Surrogate-model predictions (not first-principles results)

ML-r²SCAN+rVV10 predicts that amorphous H53Ni47 (2.240 g/cc) (remark: a learned potential made the glass) has an E-modulus of 145 GPa.
an ML model of a dielectric-dependent hybrid with spin–orbit coupling gives CaZr0.5Ge0.5O3/KTaO3 on SrZrO3(001) (remark: this method failed a lab check) a conduction band offset of KTaO3 with respect to CaZr0.5Ge0.5O3 of -2.02 eV.
ML-r2SCAN predicts that a dilute Ga solute in Zr (P6/mmm) has an enthalpy of solution from the pure element of -0.85 eV.
ML-r²SCAN+rVV10 predicts that amorphous Ge48W19Sn17Zn16 oxide (remark: a learned potential made the glass) has an E-modulus of 59 GPa.
ML-HSE06 gives a Zr atom occupying a Sb lattice site in Sb2(SO4)3 (#14) (remark: further charges may be stable) a (+1/0) thermodynamic transition level above the valence band edge of 4.18 eV.
ML-r2SCAN predicts that amorphous Si70N30 oxynitride with 36% N (remark: a learned potential made the glass) has a static dielectric constant ε_0 of 6.80.
ML-r²SCAN+rVV10 with HSE06 band edges predicts that 1L-PbI2 contacted by zinc(0001) (remark: this method failed a lab check) has a φ_Bn of -0.02 eV.
ML-r2SCAN predicts that amorphous Si0.88Al0.12OxNy (N/(N+O) = 0.35) (remark: a learned potential made the glass) has a per-atom formation energy of -2.17 eV atom⁻¹.
ML-r²SCAN+rVV10 predicts that amorphous Zr0.84Al0.16OxNy (N/(N+O) = 0.41) (remark: a learned potential made the glass) has a mass density (ρ) of 5.28 g/cm³.
ML-r2SCAN predicts that La2HfTi7N10 (Pm) has a bulk modulus B_0 of 219 GPa.
ML-r2SCAN predicts that Cu alloyed with O (T = 700 K) has a ΔG_seg (bulk → GB) of -0.82 eV.
ML-HSE06 gives CaAlAsO (#186) an estimated band-gap energy of 2.75 eV.
ML-r2SCAN predicts that Sc2As4Se2S7 (#166) has a modulus of elasticity in shear of 19.6 GPa.
an ML model of the study of adsorption in HSE06 (starting from r²SCAN's structures) gives the (001) facet of Rh6ThSe8 (#12) an adsorption energy E_ads of CO calculated with the HSE06 hybrid functional of -1.32 eV.
ML-r2SCAN gives Ba3Ti2O7 (#14) (evaluated at temperature T = 300 K) a κ_lat without phonon-isotope scattering of 1.72 W/(m K).
ML-r²SCAN+rVV10 predicts that the (121) surface of La2Cu3Zn5 (Ibam) has a surface energy per unit area of 1.29 J/m^2.
ML-r²SCAN+rVV10 gives amorphous Ge18S9Sb19Zn54 (remark: a learned potential made the glass) a mass density (ρ) of 5.70 g/cm³.
ML-r2SCAN gives Ti3AsN2 (#194) an estimated band-gap energy of 0.00 eV.
ML-SCAN predicts that MgSe (#216) has a formation enthalpy of -1.44 eV atom⁻¹.
ML-r²SCAN+rVV10 with HSE06 band edges gives I41/amd NbBO4(110)/R-3m sodium azide (01-12) a valence band offset of NbBO4 with respect to NaN3 of -1.36 eV.
ML-r²SCAN+rVV10 gives Pt3Sn(111) on WO2(100) (tugarinovite structure) (remark: this method failed a lab check) a W_sep of 1.73 J/m^2.
ML-r2SCAN predicts that Ag2InGaS4 (I-4) has an effective mass (holes) of 0.99 mₑ.
ML-r2SCAN gives Sn7As2P2 (#44) a modulus of elasticity in shear of 24.5 GPa.
ML-HSE06 predicts that the Li self-interstitial in LiYS2 (#12) (remark: further charges may be stable) has a (0/−1) thermodynamic transition level above the valence band edge of 3.09 eV.